According to ML-r2SCAN, a-La0.46Al0.34Ta0.2O1.7 (remark: a learned potential made the glass) has an energy of formation per atom of -3.39 eV per atom.
At the ML-r2SCAN+D3 level, amorphous Sb40Si25S18Te17 (remark: a learned potential made the glass) shows an energy of formation per atom of -0.04 eV per atom.
According to ML-r2SCAN, a-Sc0.59Al0.36Mg0.05O1.48 (remark: a learned potential made the glass) has an energy of formation per atom of -3.37 eV per atom.
At the ML-r2SCAN+D3 level, a-Se0.74Sb0.18As0.08 (remark: a learned potential made the glass) shows an energy of formation per atom of -0.03 eV per atom.